ML estimates.

ML-DFT-r2SCAN run on Ta3V3Mo2O21 [Cmcm] finished: m_h* = 4.6 m0
ML-r²SCAN+rVV10 run on Sc12Cu6SeO4 [C2] finished: shear elastic modulus = 53 GPa